Q: What does ML-r2SCAN+rVV10 with HSE06 band edges give for the interface between Re (0001) and LiYF4 (101) (scheelite type)?
A: The electron barrier is 4.19 eV.

Task: estimate the ML-r2SCAN+rVV10 with HSE06 band edges result for the interface between Pt (001) and BeAl2O4 (100) (olivine type).
Answer: electron barrier 5.72 eV

Task: estimate the ML-r2SCAN+rVV10 with HSE06 band edges result for the interface between Ir (111) and Bi2O3 (010) (bismite type).
Answer: electron barrier 1.52 eV

Q: What does ML-r2SCAN+rVV10 with HSE06 band edges give for the interface between TiAl (101) and NaF (001) (rock salt type)?
A: The electron barrier is 2.47 eV.

Task: estimate the ML-r2SCAN+rVV10 with HSE06 band edges result for the interface between In (101) and SnO (001) (litharge type).
Answer: electron barrier -0.36 eV

Task: estimate the ML-r2SCAN+rVV10 with HSE06 band edges result for Mo(110) on BaO(110) (rock salt structure).
Answer: electron barrier 0.02 eV

Task: estimate the ML-r2SCAN+rVV10 with HSE06 band edges result for La(111) on LaOCl(001) (matlockite structure).
Answer: electron barrier 0.79 eV

Task: estimate the ML-r2SCAN+rVV10 with HSE06 band edges result for the interface between Ca (001) and Nb2O5 (111) (B-type pentoxide type).
Answer: electron barrier 0.21 eV